Within ML-DFT-r2SCAN, NaLaO2 (space group I41/amd, tetragonal) is found to have a mean linear CTE at room temperature of 14.5 ppm/°C.
Within ML-DFT-r2SCAN, BaMgHfSe4 (space group Pnma, orthorhombic) is found to have a mean linear CTE at room temperature of 14.2 ppm/°C.
Ga2SiSe (space group I-42d, tetragonal) was studied in ML-DFT-r2SCAN, where its mean linear CTE at room temperature equals 8.0 ppm/°C.
Within ML-r2SCAN, quasi-harmonic to first order, Y3InSe6 (space group Pnnm, orthorhombic) is found to have a direction-averaged linear expansion coefficient αL(300 K) computed with the r2SCAN functional of 13.3 ppm/°C.
Within ML-r2SCAN+rVV10, quasi-harmonic to first order, Sr5Bi3 (space group R3) is found to have a direction-averaged linear expansion coefficient αL(300 K) computed with the r2SCAN functional of 16.6 ppm/°C.
Y3Ti18Ga6GeC4 (space group I-42m, tetragonal) was studied in ML-DFT-r2SCAN, where its mean linear CTE at room temperature equals 7.7 ppm/°C.
Zn4In4CoCuAuO (space group P3m1, trigonal) was studied in ML-r2SCAN, quasi-harmonic to first order, where its direction-averaged linear expansion coefficient αL(300 K) computed with the r2SCAN functional equals 16.5 ppm/°C.
Within ML-r2SCAN, quasi-harmonic to first order, MnPdO2 (space group P42/mmc, tetragonal) is found to have a direction-averaged linear expansion coefficient αL(300 K) computed with the r2SCAN functional of 3.1 ppm/°C.
Within ML-r2SCAN, quasi-harmonic to first order, NaPd3H2 (space group P4/mmm, tetragonal) is found to have a direction-averaged linear expansion coefficient αL(300 K) computed with the r2SCAN functional of 17.2 ppm/°C.
Within ML-r2SCAN, quasi-harmonic to first order, BaMgF4 (space group P4/mmm) is found to have a direction-averaged linear expansion coefficient αL(300 K) computed with the r2SCAN functional of 19.1 ppm/°C.
Mg4HfN4 (space group R-3m, rhombohedral) was studied in ML-r2SCAN, quasi-harmonic to first order, where its direction-averaged linear expansion coefficient αL(300 K) computed with the r2SCAN functional equals 9.4 ppm/°C.
Within ML-r2SCAN, quasi-harmonic to first order, BaAu4Cd4 (space group P42/nmc, tetragonal) is found to have a direction-averaged linear expansion coefficient αL(300 K) computed with the r2SCAN functional of 18.2 ppm/°C.
Zr5Ge3 (space group P63/mcm, hexagonal) was studied in ML-DFT-r2SCAN, where its mean linear CTE at room temperature equals 7.8 ppm/°C.
La2Ru (space group C2/m, monoclinic) was studied in ML-DFT-r2SCAN, where its mean linear CTE at room temperature equals 9.5 ppm/°C.
CuNiO2 (space group Immm) was studied in ML-r2SCAN+U, where its mean linear CTE at room temperature equals 8.6 ppm/°C.
Within ML-r2SCAN, quasi-harmonic to first order, HfCu3 (space group Pmmn, orthorhombic) is found to have a direction-averaged linear expansion coefficient αL(300 K) computed with the r2SCAN functional of 12.4 ppm/°C.